Estimates for ideal, clean interfaces

{"compound": "Cmcm TiSi2(021) on P4/mmm TaRu(101)", "method": "surrogate r2SCAN+rVV10", "ideal work of separation [J m⁻²]": 4.04}
{"compound": "CoSi2(111) [Fm-3m]/NbIr(101) [P4/mmm]", "method": "surrogate r2SCAN+rVV10", "ideal work of separation [J m⁻²]": 4.02}
{"compound": "W5Si3(110) [I4/mcm]/Na3P(0001) [P63/mmc]", "method": "surrogate r2SCAN+rVV10", "remark": "this method failed a lab check: work of separation", "ideal work of separation [J m⁻²]": 1.22}
{"compound": "Ti5Si4(100) [P41212]/WC(10-10) [P-6m2]", "method": "surrogate r2SCAN+rVV10", "ideal work of separation [J m⁻²]": 4.27}
{"compound": "Im-3m Li(111) on R-3m B(10-11)", "method": "surrogate r2SCAN+rVV10", "remark": "this method failed a lab check: work of separation", "ideal work of separation [J m⁻²]": 3.51}
{"compound": "Sm2O2S(0001) [P-3m1]/InGaO3(0001) [P63/mmc]", "method": "surrogate r2SCAN+rVV10", "ideal work of separation [J m⁻²]": 1.46}
{"compound": "Ti2C(100) [Fd-3m]/FeCo(110) [Pm-3m]", "method": "surrogate r2SCAN+rVV10", "ideal work of separation [J m⁻²]": 3.82}
{"compound": "TiH2(101) [I4/mmm]/YGa2(0001) [P6/mmm]", "method": "surrogate r2SCAN+rVV10", "ideal work of separation [J m⁻²]": 1.97}
{"compound": "P-3m1 Ta2C(0001) on Pm-3m Cu3Au(100)", "method": "surrogate r2SCAN+rVV10", "ideal work of separation [J m⁻²]": 4.74}
{"compound": "Pt2Ge(10-11) [P-62m]/Al(111) [Fm-3m]", "method": "surrogate r2SCAN+rVV10", "ideal work of separation [J m⁻²]": 3.44}
{"compound": "Ag(111) [Fm-3m]/Cd(10-10) [P63/mmc]", "method": "surrogate r2SCAN+rVV10", "ideal work of separation [J m⁻²]": 1.76}
{"compound": "SrMoO4(101) [I41/a]/SiO2(01-11) [P3221]", "method": "surrogate r2SCAN+rVV10", "ideal work of separation [J m⁻²]": 0.65}
{"compound": "Fdd2 Y3Ge5(010) on I4/m Nb5Te4(110)", "method": "surrogate r2SCAN+rVV10", "ideal work of separation [J m⁻²]": 1.09}
{"compound": "CuAu(101) in contact with baddeleyite-structured ZrO2(111)", "method": "surrogate r2SCAN+rVV10", "remark": "this method failed a lab check: a work of adhesion's change between two substrates", "ideal work of separation [J m⁻²]": 0.89}
{"compound": "BaPd(111) [Cmcm]/RbHoO2(10-14) [R-3m]", "method": "surrogate r2SCAN+rVV10", "remark": "this method failed a lab check: work of separation", "ideal work of separation [J m⁻²]": 0.73}
{"compound": "I4/mcm Mo5Ge3(110) on P-3m1 SnSe2(0001)", "method": "surrogate r2SCAN+rVV10", "remark": "this method failed a lab check: work of separation", "ideal work of separation [J m⁻²]": 2.75}